Machine-learning estimates for known or invented materials (not simulated directly):

compound & symmetry & case & theory & result \\
\hline
Cr$_3$U$_2$Si & P4/mbm & (221) slab & ML-RPBE & O adsorption energy (RPBE) -2.48 eV \\
OsCoSi$_2$ & P2$_1$ & (301) slab & an ML model of the study of adsorption in HSE06 (starting from r2SCAN's structures) & energy of hydrogen adsorption with the Heyd–Scuseria–Ernzerhof (HSE06) functional -0.54 eV \\
Be$_2$Cu$_2$GeO$_5$ & Ibam & (101) slab & an ML model of the study of adsorption in HSE06 (starting from r2SCAN's structures) & adsorption energy E$_{ads}$ of H$_2$O calculated with the HSE06 hybrid functional -0.91 eV \\
HfCuY$_2$O$_6$ & P2$_1$/c & (010) slab & ML-RPBE & Cl adsorption energy (RPBE) -0.57 eV \\
Sc$_4$B$_2$N$_3$ & P$\bar{3}$m1 & (10$\bar{1}$0) slab & ML-r²SCAN & ΔE$_{ads}$(OH) at the r²SCAN level -2.75 eV \\
Co$_2$CaGe$_2$ & I4/mmm & (001) slab & ML-RPBE & H adsorption energy (RPBE) 0.07 eV \\
Ti$_2$GeC & P6$_3$/mmc & (10$\bar{1}$0) slab & ML-RPBE & H adsorption energy (RPBE) 0.23 eV \\
Y2Pd3 & Cmcm & (010) surface & ML-RPBE & E$_{ads}$ of CO (RPBE) -1.00 eV \\
TaZr & R$\bar{3}$m & (0001) slab & ML-RPBE & E$_{ads}$ of OOH (RPBE) 1.80 eV \\
AlGaZnZr & Pmmm & (001) slab & ML-RPBE & E$_{ads}$ of HCOO (RPBE) -1.97 eV \\
IrY$_4$Se$_2$ & Cmcm & (131) slab & ML-r²SCAN & ΔE$_{ads}$(H$_2$O) at the r²SCAN level -1.11 eV \\
InMgCuTe$_3$ & Cm & (51$\bar{3}$) slab & ML-RPBE & Cl adsorption energy (RPBE) -0.43 eV \\
Ba$_3$AsN & C2/m & (31$\bar{1}$) slab & ML-RPBE & H adsorption energy (RPBE) -0.34 eV \\
Ca5HfN4 & C2/m & (100) surface & an ML model of the study of adsorption in HSE06+D4 (starting from r2SCAN's structures) & ΔE$_{ads}$ of H (HSE06-D4) -1.22 eV \\
Pd5AlIr3In & P4/nmm & (001) surface & an ML model of the study of adsorption in HSE06+D4 (starting from r2SCAN+rVV10's structures) & ΔE$_{ads}$ of S (HSE06-D4) -1.22 eV \\
Ba2Mg2Zn3 & C2/m & (010) surface & ML-r²SCAN & F adsorption energy (r2SCAN) -2.82 eV \\